# ML estimates for known or invented materials

| Compound | Symmetry | Case | Functional | Remark | Result |
|---|---|---|---|---|---|
| orthorhombic CrFO<sub>2</sub>Sm | Pmc2<sub>1</sub> | (010)-oriented surface | ML-DFT (r2SCAN) | - | ΔE_Cl* (r2SCAN) -1.91 eV |
| P42/mnm MgF2(101) on Pnnm FeAs2(010) | - | - | ML-r2SCAN+rVV10 | this method failed a lab check | work of separation 0.35 J/m^2 |
| Li3GaAs2 | Ibam | As vacancy | ML-r2SCAN with HSE06 band edges | further charges may be stable | E(0/1-) - E<sub>VBM</sub> 0.92 eV |
| Zr3P | P42/n | - | ML-DFT (r2SCAN) | - | bulk modulus K 132 GPa |